Surrogate-model predictions:

With an ML model of the study of a defect (r2SCAN, against HSE06's band edges), we obtain for Au_i in fluorite CaF2 (remark: further charges may be stable) an E_form (mid-gap Fermi level, growth conditions favoring the defect) of 5.02 eV.

With ML-r2SCAN with HSE06 band edges, we obtain for O_As in monoclinic ordered Sn0.5Si0.5As [P2/m, no. 10] (optimal growth conditions for forming the defect) (remark: further charges may be stable) a formation energy ΔEf with the Fermi level at the center of the bandgap of 2.34 eV.

Calculations on Cl_O in monoclinic AgUVO6 [P21/c, no. 14] with an ML model of the study of a defect (r2SCAN, against HSE06's band edges) (remark: further charges may be stable) yield an E_form (mid-gap Fermi level, growth conditions favoring the defect) of 1.12 eV.

Calculations on Cr_Ti in orthorhombic TiGeO4 [Cmmm, no. 65] (optimal growth conditions for forming the defect) with ML-r2SCAN with HSE06 band edges (remark: further charges may be stable) yield a formation energy ΔEf with the Fermi level at the center of the bandgap of 0.24 eV.

Calculations on Nb_Te in orthorhombic ordered GeTe0.25Se0.75 [Pmn21, no. 31] with an ML model of the study of a defect (r2SCAN+rVV10, against HSE06's band edges) (remark: further charges may be stable) yield an E_form (mid-gap Fermi level, growth conditions favoring the defect) of 2.36 eV.

With ML-r2SCAN with HSE06 band edges, we obtain for Ga_Hf in monoclinic Hf3SnO8 [P2, no. 3] (optimal growth conditions for forming the defect) (remark: further charges may be stable) a formation energy ΔEf with the Fermi level at the center of the bandgap of 0.71 eV.

With ML-r2SCAN with HSE06 band edges, we obtain for Mg_Cu in monoclinic Cu2ZnSiTe3S [Cm, no. 8] (optimal growth conditions for forming the defect) (remark: further charges may be stable) a formation energy ΔEf with the Fermi level at the center of the bandgap of 1.33 eV.

Calculations on Ge_P in monoclinic AlPO4 [Cc, no. 9] (optimal growth conditions for forming the defect) with ML-r2SCAN with HSE06 band edges (remark: further charges may be stable) yield a formation energy ΔEf with the Fermi level at the center of the bandgap of 1.43 eV.

Calculations on interstitial Sr in Sr2Sn [Pnma] (in the growth that favours it most) with ML-r2SCAN with HSE06 band edges (remark: further charges may be stable) yield a formation energy ΔEf with the Fermi level at the center of the bandgap of 1.85 eV.

With ML-r2SCAN with HSE06 band edges, we obtain for Ho_Hg in orthorhombic ordered Hg0.5Zn0.5S [Pmn21, no. 31] (optimal growth conditions for forming the defect) (remark: further charges may be stable) a formation energy ΔEf with the Fermi level at the center of the bandgap of 0.67 eV.

With ML-r2SCAN+rVV10 with HSE06 band edges, we obtain for Mn on Al's site in CuAlS2 [P-4m2] (in the growth that favours it most) (remark: further charges may be stable) a formation energy ΔEf with the Fermi level at the center of the bandgap of -0.40 eV.

Calculations on Co_Cd in monoclinic ordered CdSiAs1.5P0.5 [Cm, no. 8] (optimal growth conditions for forming the defect) with ML-r2SCAN with HSE06 band edges (remark: further charges may be stable) yield a formation energy ΔEf with the Fermi level at the center of the bandgap of 1.44 eV.

Calculations on Sb_Te in tetragonal K2TeCl4 [I4/mmm, no. 139] with an ML model of the study of a defect (r2SCAN+rVV10, against HSE06's band edges) (remark: further charges may be stable) yield an E_form (mid-gap Fermi level, growth conditions favoring the defect) of 1.17 eV.

With ML-r2SCAN with HSE06 band edges, we obtain for F_O in hexagonal Y(ClO4)3 [P63/m, no. 176] (optimal growth conditions for forming the defect) (remark: further charges may be stable) a formation energy ΔEf with the Fermi level at the center of the bandgap of 0.96 eV.

Calculations on Ca_Ga in monoclinic Ca3Ga2N4 [C2/c, no. 15] (optimal growth conditions for forming the defect) with ML-r2SCAN with HSE06 band edges (remark: further charges may be stable) yield a formation energy ΔEf with the Fermi level at the center of the bandgap of 1.76 eV.

With ML-r2SCAN with HSE06 band edges, we obtain for Se_Mg in tetragonal ordered MgSe0.2S0.8 [I-4m2, no. 119] (optimal growth conditions for forming the defect) (remark: further charges may be stable) a formation energy ΔEf with the Fermi level at the center of the bandgap of 2.15 eV.

With ML-r2SCAN with HSE06 band edges, we obtain for Sb on Se's site in CuZn2GaSe4 [I-42m] (in the growth that favours it most) (remark: further charges may be stable) a formation energy ΔEf with the Fermi level at the center of the bandgap of 1.27 eV.

Calculations on Fe on B's site in CuZnBeSi4BN8 [Pmn21] with an ML model of the study of a defect (r2SCAN, against HSE06's band edges) (remark: further charges may be stable) yield an E_form (mid-gap Fermi level, growth conditions favoring the defect) of 0.21 eV.

With ML-r2SCAN+rVV10 with HSE06 band edges, we obtain for Ra_S in trigonal Ra2P2S6 [P-3m1, no. 164] (optimal growth conditions for forming the defect) (remark: further charges may be stable) a formation energy ΔEf with the Fermi level at the center of the bandgap of 3.52 eV.

With ML-r2SCAN with HSE06 band edges, we obtain for O_i in cubic Ba6TiO8 [Fm-3m, no. 225] (optimal growth conditions for forming the defect) (remark: further charges may be stable) a formation energy ΔEf with the Fermi level at the center of the bandgap of 0.30 eV.

Calculations on Ge_P in hexagonal InP [P63mc, no. 186] (optimal growth conditions for forming the defect) with ML-r2SCAN+rVV10 with HSE06 band edges (remark: further charges may be stable) yield a formation energy ΔEf with the Fermi level at the center of the bandgap of 0.67 eV.

Calculations on Li on Mg's site in Nd3Mg3BeInS10 [P-43m] with an ML model of the study of a defect (r2SCAN, against HSE06's band edges) (remark: further charges may be stable) yield an E_form (mid-gap Fermi level, growth conditions favoring the defect) of 0.24 eV.

With ML-r2SCAN with HSE06 band edges, we obtain for C_O in monoclinic CaTe2O5 [P21/c, no. 14] (optimal growth conditions for forming the defect) (remark: further charges may be stable) a formation energy ΔEf with the Fermi level at the center of the bandgap of 4.98 eV.

Calculations on v_O in trigonal CsCuTc2O8 [P-3, no. 147] (optimal growth conditions for forming the defect) with ML-r2SCAN with HSE06 band edges (remark: further charges may be stable) yield a formation energy ΔEf with the Fermi level at the center of the bandgap of 2.38 eV.

Calculations on Sn on B's site in BF3 [Pnma] (in the growth that favours it most) with ML-r2SCAN with HSE06 band edges (remark: further charges may be stable) yield a formation energy ΔEf with the Fermi level at the center of the bandgap of 2.07 eV.

Calculations on S_Sb in cubic TbPtSb [F-43m, no. 216] (optimal growth conditions for forming the defect) with ML-r2SCAN with HSE06 band edges (remark: further charges may be stable) yield a formation energy ΔEf with the Fermi level at the center of the bandgap of 2.31 eV.

Calculations on N_O in orthorhombic Y4GeO8 [Pnma, no. 62] (optimal growth conditions for forming the defect) with ML-r2SCAN with HSE06 band edges (remark: further charges may be stable) yield a formation energy ΔEf with the Fermi level at the center of the bandgap of 2.27 eV.

Calculations on H_i in orthorhombic TiSnSe3 [Pnma, no. 62] (optimal growth conditions for forming the defect) with ML-r2SCAN with HSE06 band edges (remark: further charges may be stable) yield a formation energy ΔEf with the Fermi level at the center of the bandgap of 1.13 eV.

With ML-r2SCAN with HSE06 band edges, we obtain for v_Sr in PbCl2-type SrF2 (optimal growth conditions for forming the defect) (remark: further charges may be stable) a formation energy ΔEf with the Fermi level at the center of the bandgap of -1.69 eV.

Calculations on Ta_Th in tetragonal ThNBr [P4/nmm, no. 129] (optimal growth conditions for forming the defect) with ML-r2SCAN+rVV10 with HSE06 band edges (remark: further charges may be stable) yield a formation energy ΔEf with the Fermi level at the center of the bandgap of 1.37 eV.

Calculations on Ti_Al in hexagonal AlN [P63mc, no. 186] (optimal growth conditions for forming the defect) with ML-r2SCAN with HSE06 band edges (remark: further charges may be stable) yield a formation energy ΔEf with the Fermi level at the center of the bandgap of 1.07 eV.

With ML-r2SCAN with HSE06 band edges, we obtain for Zn on As's site in TiAs2O7 [C2/c] (in the growth that favours it most) (remark: further charges may be stable) a formation energy ΔEf with the Fermi level at the center of the bandgap of 4.54 eV.